Machine-learning estimates, not calculations

[ML-DFT-HSE06] alpha-Al₂O₃ (No. 167), Liᵢ-C_{Al} complex: binding energy (positive if they attract) (Fermi level at the conduction band's bottom) = 4.29 eV
[surrogate DFT-HSE06] wurtzite ZnO (No. 186), Sn_{Zn}-S_{O} complex: binding energy (positive if they attract) (Fermi level at the valence band's top) = -0.19 eV
[estimated DFT-HSE06] wurtzite GaN (P63mc), F on N's site next to Te on N's site: binding energy (positive if they attract) (F_N(+2) + Te_N(+1) → F_N–Te_N(+3)) = -0.56 eV
[ML-DFT-HSE06] monoclinic HfO2 (P21/c), Hf on O's site next to Sn on Hf's site: binding energy (positive if they attract) (Hf_O(-1) + Sn_Hf(-2) → Hf_O–Sn_Hf(-3)) = 1.3 eV
[estimated DFT-HSE06] wurtzite AlN (P63mc), B on Al's site next to Mn on Al's site: binding energy (positive if they attract) (between neutral defects) = 0.26 eV
[ML-predicted DFT-HSE06] 2H-MoS₂, Oᵢ-P_{S} complex: binding energy (positive if they attract) (between neutral defects) = 0.44 eV
[surrogate DFT-HSE06] 4H-SiC, S_{C}-Cl_{C} complex: binding energy (positive if they attract) (Cl_C(+3) + S_C(+2) → Cl_C–S_C(+5)) = -2.42 eV
[ML-estimated DFT-HSE06] alpha-quartz SiO2 (P3221), Sb on Si's site next to interstitial Fe: binding energy (positive if they attract) (Sb_Si(-1) + Fe_i(0) → Sb_Si–Fe_i(-1)) = 0.9 eV
[ML-estimated DFT-HSE06] tetragonal SrTiO₃, V_{Ti}-Y_{Ti} complex: binding energy (positive if they attract) (between neutral defects) = 0.13 eV
[ML-predicted DFT-HSE06] HfSiO4 (I41/amd), O on Hf's site next to interstitial Cl: binding energy (positive if they attract) (O_Hf(0) + Cl_i(0) → O_Hf–Cl_i(0)) = 3.28 eV
[ML-estimated DFT-HSE06] β-Si₃N₄, Si_{N}-La_{Si} complex: binding energy (positive if they attract) (La_Si(-1) + Si_N(+1) → La_Si–Si_N(0)) = 1.16 eV
[surrogate DFT-HSE06] diamond (C), Coᵢ-V_{C} complex: binding energy (positive if they attract) (Fermi level at the conduction band's bottom) = 6.58 eV
[ML-predicted DFT-HSE06] ordered Hf₀.₅Zr₀.₅O₂ (No. 7), Ta_{Zr}-B_{Hf} complex, an ordered alloy: binding energy (positive if they attract) (B_Hf(+2) + Ta_Zr(+1) → B_Hf–Ta_Zr(+3)) = 0.13 eV
[ML-estimated DFT-HSE06] zinc-blende Si₀.₅Ge₀.₅, Cu_{Ge}-Br_{Si} complex, an ordered alloy: binding energy (positive if they attract) (Fermi level at the valence band's top) = 1.89 eV
[estimated DFT-HSE06] zinc-blende GaAs, Naᵢ-V_{As} complex: binding energy (positive if they attract) (between neutral defects) = 1.55 eV
[ML-estimated DFT-HSE06] InGaZnO₄ (No. 10), Lu_{In}-K_{Ga} complex, an ordered alloy: binding energy (positive if they attract) (K_Ga(0) + Lu_In(0) → K_Ga–Lu_In(0)) = 0.2 eV